Machine-learning estimates, not calculations

Q: What does ML-estimated r²SCAN+rVV10 give for a film of FeB(001) on Ta$_6$S(10$\bar{1}$)?
A: The work of separation is 3.54 J/m².

Q: What does ML-estimated r²SCAN+rVV10 give for a film of TiAl$_3$(001) on RbNdO$_2$(10$\bar{1}$4) (remark: this method failed a lab check: work of separation)?
A: The work of separation is 1.28 J/m².

Task: estimate the ML-estimated r²SCAN+rVV10 result for a film of Ta$_2$GaC(0001) on Be$_2$C(111) (remark: this method failed a lab check: work of separation).
Answer: work of separation 4.67 J/m²

Task: estimate the ML-estimated r²SCAN+rVV10 result for a film of Ti$_6$Ge$_5$(010) on Ti$_3$SiC$_2$(0001).
Answer: work of separation 3.97 J/m²

Task: estimate the ML-estimated r²SCAN+rVV10 result for a film of Rb$_2$PtS$_2$(011) on MoO$_3$(100).
Answer: work of separation 0.65 J/m²

Task: estimate the ML-estimated r²SCAN+rVV10 result for a film of Mg$_2$SiO$_4$(101) on MgGeP$_2$(001).
Answer: work of separation 1.39 J/m²

Q: What does ML-estimated r²SCAN+rVV10 give for a film of Pd$_2$B(110) on BiNbO$_4$(010) (remark: this method failed a lab check: work of separation)?
A: The work of separation is 0.83 J/m².

Task: estimate the ML-estimated r²SCAN+rVV10 result for a film of Cr$_3$C(001) on CuGaSe$_2$(101) (remark: this method failed a lab check: work of separation).
Answer: work of separation 2.8 J/m²

Task: estimate the ML-estimated r²SCAN+rVV10 result for a film of SmSI(0001) on cubic ZrO$_2$(111).
Answer: work of separation 0.22 J/m²

Q: What does ML-estimated r²SCAN+rVV10 give for a film of V$_2$Se$_9$(110) on PbClF(001)?
A: The work of separation is 0.21 J/m².

Task: estimate the ML-estimated r²SCAN+rVV10 result for a film of ZrRu(110) on TaSi$_2$(0001).
Answer: work of separation 4.35 J/m²

Q: What does ML-estimated r²SCAN+rVV10 give for a film of Ho(10$\bar{1}$1) on NiSi(111)?
A: The work of separation is 3.63 J/m².

Q: What does ML-estimated r²SCAN+rVV10 give for Pnma Ca2Sn(100) on Pna21 MgSiN2(100)?
A: The work of separation is 1.46 J/m².

Task: estimate the ML-estimated r²SCAN+rVV10 result for a film of InSb(110) on YNiSb(110).
Answer: work of separation 1.79 J/m²

Task: estimate the ML-estimated r²SCAN+rVV10 result for Pnma ZrGe(010) on I4/m Ti5Se4(110).
Answer: work of separation 1.51 J/m²

Task: estimate the ML-estimated r²SCAN+rVV10 result for a film of CoSi$_2$(110) on Cu$_2$ZnGeSe$_4$(001) (remark: this method failed a lab check: work of separation).
Answer: work of separation 0.96 J/m²

Q: What does ML-estimated r²SCAN+rVV10 give for a film of Bi(01$\bar{1}$2) on CuGaSe$_2$(110) (remark: this method failed a lab check: work of separation)?
A: The work of separation is 0.49 J/m².

Task: estimate the ML-estimated r²SCAN+rVV10 result for R32 Ni3S2(10-11) on Fd-3m MgRh2O4(110) (remark: this method failed a lab check: work of separation).
Answer: work of separation 1.64 J/m²

Q: What does ML-estimated r²SCAN+rVV10 give for a film of YPt$_3$(110) on monoclinic MoO$_2$(100)?
A: The work of separation is 2.1 J/m².

Q: What does ML-estimated r²SCAN+rVV10 give for a film of LaRu$_2$(111) on SrPd$_2$(111)?
A: The work of separation is 2.71 J/m².

Q: What does ML-estimated r²SCAN+rVV10 give for a film of ZnSnP$_2$(110) on Sc$_2$Se$_3$(001)?
A: The work of separation is 1.18 J/m².

Q: What does ML-estimated r²SCAN+rVV10 give for a film of Sr$_3$SiO$_5$(101) on Bi$_2$Se$_3$(0001)?
A: The work of separation is 0.58 J/m².

Task: estimate the ML-estimated r²SCAN+rVV10 result for a film of NbIr(101) on monoclinic MoO$_2$(100).
Answer: work of separation 3.14 J/m²

Q: What does ML-estimated r²SCAN+rVV10 give for a film of TiB$_2$(10$\bar{1}$2) on PbZrO$_3$(001) (remark: this method failed a lab check: work of separation)?
A: The work of separation is 2.55 J/m².